Estimated by a model fitted to DFT

We ran estimated DFT-HSE06 on a Sc substitutional on Al complexed with a Zr substitutional on Al in α-Al2O3 (R-3c) and found that its pair binding energy for Fermi energy at mid-gap (energy cost of separating the pair) is 0.15 eV.
When Co in an interstitial position complexed with K in an interstitial position in BN (F-43m) is calculated with ML-DFT-HSE06, the pair binding energy for (Co_i–K_i)[2+] from Co_i[+] + K_i[+] (energy cost of separating the pair) is -0.52 eV.
When Al on Ga's site next to Mn on Ga's site in zinc-blende GaAs (F-43m) is calculated with ML-estimated DFT-HSE06, the pair binding energy for (Al_Ga–Mn_Ga)[-] from Al_Ga[0] + Mn_Ga[-] (energy cost of separating the pair) is 0.03 eV.
We ran ML-estimated DFT-HSE06 on diffusion of the Zr_B-Vac_B complex in BAs (F-43m) (zinc-blende, 1- charge state) and found that its migration barrier is 3.9 eV.
We ran ML-estimated DFT-HSE06 on a Zn substitutional on Sn complexed with F in an interstitial position in cassiterite (SnO2) and found that its pair binding energy for (Zn_Sn–F_i)[3-] from Zn_Sn[2-] + F_i[-] (energy cost of separating the pair) is -0.62 eV.
We ran ML-DFT-HSE06 on a C substitutional on Al complexed with a P substitutional on Al in B3 AlAs and found that its pair binding energy for (C_Al–P_Al)[3+] from C_Al[+] + P_Al[2+] (energy cost of separating the pair) is -0.47 eV.
When a Li substitutional on Be complexed with vanadium in an interstitial position in wurtzite BeO is calculated with surrogate DFT-HSE06, the pair binding energy for (Li_Be–vanadium_i)[4-] from Li_Be[-] + vanadium_i[3-] (energy cost of separating the pair) is -1.12 eV.
We ran estimated DFT-HSE06 on Cd on Hf's site next to Si on Hf's site in HfZrO4 (Pc) (an ordered alloy) and found that its pair binding energy for Fermi energy at mid-gap (energy cost of separating the pair) is 0.57 eV.
We ran ML-predicted DFT-HSE06 on a Sn substitutional on In complexed with N in an interstitial position in bixbyite In2O3 (Ia-3) (remark: shallow levels aren't counted) and found that its (+/2+) defect level above the top of the valence band is 1.63 eV.
We ran estimated DFT-HSE06 on Fe on Ti's site next to interstitial F in tetragonal SrTiO3 (I4/mcm) and found that its pair binding energy for (Fe_Ti–F_i)[0] from Fe_Ti[+] + F_i[-] (energy cost of separating the pair) is 0.26 eV.
We ran ML-predicted DFT-r2SCAN on migration of the Ta interstitial in Sc2O3 (Ia-3) (bixbyite, 5+ charge state) and found that its migration barrier is 2.34 eV.
When diffusion of the Y_C-Vac_C complex in C (Fd-3m) (diamond-cubic, 1- charge state) is calculated with estimated DFT-r2SCAN, the migration barrier is 9.53 eV.